Estimated by a model fitted to DFT

formula; symmetry; case; functional; migration barrier [eV]
zincblende BN; -; interstitial Nb (Nbᵢ) diffusion, q = +1; ML-estimated DFT-r2SCAN; 2.18
CdTe; F-43m; F migration by the interstitial mechanism, zinc-blende, charge +1; estimated DFT-HSE06; 1.13
zircon-type HfO₄Si; -; interstitial Ba (Baᵢ) diffusion, q = +2; estimated DFT-r2SCAN; 0.66
MgO; -; As–vacancy pair moving on the O sublattice, q = +1; ML-estimated DFT-HSE06; 3.13
4H-CSi; -; Ba–vacancy pair moving on the Si sublattice, q = 0; ML-predicted DFT-r2SCAN; 5.12
cuprite Cu₂O; -; interstitial N (Nᵢ) diffusion, q = +1; ML-estimated DFT-r2SCAN; 1.02
bixbyite O₃Y₂; -; interstitial Ni (Niᵢ) diffusion, q = +1; surrogate DFT-r2SCAN; 0.93
AlN; -; interstitial Y (Yᵢ) diffusion, q = +3; estimated DFT-r2SCAN; 1.61
bixbyite O₃Sc₂; -; interstitial Mn (Mnᵢ) diffusion, q = +3; estimated DFT-r2SCAN; 1.34
fluorite-type NiSi₂; -; Cu–vacancy pair moving on the Si sublattice; ML-estimated DFT-r2SCAN; 1.76
ZnTe; F-43m; Zr migration by the interstitial mechanism, zinc-blende, charge +1; ML-DFT-r2SCAN; 1.61
Al2O3; C2/m; S migration by the interstitial mechanism, θ-phase, charge +2; ML-DFT-HSE06; 0.76
orthorhombic N₂OSi₂; -; interstitial Pt (Ptᵢ) diffusion, q = +1; surrogate DFT-HSE06; 0.63
bulk 2H-MoS₂; -; interstitial W (Wᵢ) diffusion, q = +1; ML-predicted DFT-r2SCAN; 1.28
wurtzite BeO; -; Sb–vacancy pair moving on the Be sublattice, q = -1; ML-predicted DFT-HSE06; 2.6
hcp Ti; -; Se–vacancy pair moving on the Ti sublattice; ML-estimated DFT-r2SCAN; 1.06